Machine-learning estimates, not calculations

[ML-HSE06] bulk 2H-MoS2, Nb-on-Mo substitution in the first coordination shell of a single Nb atom replacing Mo: binding energy (positive if they attract) (Fermi level at the conduction band's bottom) = -0.53 eV
[estimated HSE06] monoclinic ZrO2, 1NN complex of Nb substituting for Zr with substitutional In on the Zr site: fixed-charge binding energy (q = +1) = 0.13 eV
[estimated HSE06] bulk hexagonal BN, complex of a Br atom occupying a N site and a K_i interstitial: binding energy in the neutral charge state = 1.19 eV
[surrogate HSE06] hexagonal GaN, K on the Ga site beside B on the Ga site: association energy for B_Ga(0) + K_Ga(0) → B_Ga–K_Ga(0) = 1.22 eV
[ML-predicted HSE06] β-Si3N4, one C atom in place of a host Si atom paired with a single In atom replacing Si at nearest-neighbour distance: binding energy in the neutral charge state = 1.29 eV
[ML-predicted HSE06] α-quartz SiO2, nearest-neighbor pair of an extra, interstitial Li atom and substitutional Ca on the Si sublattice: neutral-state association energy = 7.06 eV
[ML-predicted HSE06] monoclinic HfO2 (space group P21/c), Nb on Hf's site next to interstitial F: binding energy for all-neutral constituents = 2.83 eV
[ML-estimated HSE06] zinc-blende ZnSe, tin replacing a zinc atom paired with a K_i interstitial: defect-pair binding energy for Sn_Zn(0) + K_i(+1) → Sn_Zn–K_i(+1) = 0.26 eV
[ML-HSE06] zinc-blende CdTe, F interstitial beside a vacant Te site: binding energy of the neutral pair = 1.67 eV
[estimated HSE06] diamond cubic Si (space group Fd-3m), Cr interstitial immediately neighbouring Ag on the Si sublattice: Fermi-level-dependent binding energy at mid-gap = 1.19 eV
[surrogate HSE06] wurtzite AlN, nearest-neighbour pair of substitutional Se on the N site and C on the N sublattice: stabilization energy of the pair in C_N(0) + Se_N(+1) → C_N–Se_N(+1) = 0.37 eV
[ML-estimated HSE06] 4H-SiC, complex of a single Al atom replacing Si and substitutional Cu on the Si site at nearest-neighbour separation: binding energy (positive if they attract) (Al_Si(-1) + Cu_Si(-3) → Al_Si–Cu_Si(-4)) = -1.34 eV
[ML-estimated HSE06] Ge-I, substitutional Ni on the Ge sublattice next to an extra, interstitial F atom: E_B (neutral) = 0.65 eV
[estimated HSE06] α-Al2O3, first-neighbour pair formed by Sn on the Al sublattice and Re on the Al sublattice: pair binding energy at total charge +3 = -0.77 eV
[estimated HSE06] zinc-blende GaAs, Ag_Ga-Sn_Ga complex: binding energy for all-neutral constituents = 1.45 eV
[estimated HSE06] Hf0.5Zr0.5O2 in hafnia's polar orthorhombic form, with Hf and Zr in alternate (001) planes, Be on Hf's site next to a vacancy of O: binding energy (attraction positive) for Be_Hf(-2) + v_O(0) → Be_Hf–v_O(-2) = 0.3 eV
[surrogate HSE06] rock-salt MgO, Al on Mg's site next to Zr on Mg's site: energy released by the reaction Al_Mg(+1) + Zr_Mg(+2) → Al_Mg–Zr_Mg(+3) = -0.69 eV
[surrogate HSE06] crystalline InGaZnO4, with Ga and Zn ordered in rows, In-on-Zn substitution as a nearest neighbour of the Sr-on-Ga substitution: binding energy for all-neutral constituents = 2.65 eV
[estimated HSE06] β-Ga2O3, nearest-neighbour pair of a single Mn interstitial and one H atom in an interstitial position: binding energy for E_F pinned at the conduction band's bottom = 0.23 eV
[ML-predicted HSE06] bixbyite In2O3, Mg occupying one In site directly beside the I-on-O substitution: binding energy with pair and constituents neutral = 2.87 eV
[surrogate HSE06] wurtzite ZnO (space group P63mc), Ag on the Zn sublattice and one F atom in an interstitial position on neighbouring sites: binding energy (attraction positive) for Ag_Zn(-1) + F_i(-1) → Ag_Zn–F_i(-2) = -0.2 eV
[ML-predicted HSE06] fluorite CaF2, complex of substitutional C on the Ca sublattice and an O atom at an interstitial site: binding energy (positive if they attract) (C_Ca(+2) + O_i(0) → C_Ca–O_i(+2)) = 0.95 eV
[ML-HSE06] hexagonal La2O3, B on the La sublattice and the In_La substitutional defect side by side: fixed-charge binding energy (q = -2) = 0.57 eV
[ML-HSE06] rhombohedral perovskite LaAlO3, Sc_Al-Sr_La complex: binding energy associated with Sc_Al(0) + Sr_La(-1) → Sc_Al–Sr_La(-1) = 0.02 eV
[surrogate HSE06] cuprite Cu2O, single Ba atom replacing Cu and one K atom in an interstitial position side by side: fixed-charge binding energy (q = +2) = -0.43 eV
[ML-predicted HSE06] In0.5Ga0.5As, with In and Ga in alternate (001) planes (the real alloy is mostly random), Si on In's site next to W on Ga's site: binding energy of the +2 complex = -0.27 eV
[surrogate HSE06] zinc-blende SiGe, substitutional Sb on the Si site with Lu at a site normally held by Si as its nearest neighbour, an ordered alloy: binding energy (Fermi level at the valence band's top) = 0 eV
[ML-predicted HSE06] zinc-blende GaSb, complex of a Ga_Sb substitution and a Nb_Ga substitution: binding energy for E_F pinned at the valence band's top = 0.47 eV
[estimated HSE06] HfSiO4 (space group I41/amd), bromine replacing an oxygen atom paired with a chlorine interstitial: E_B (neutral) = 3.37 eV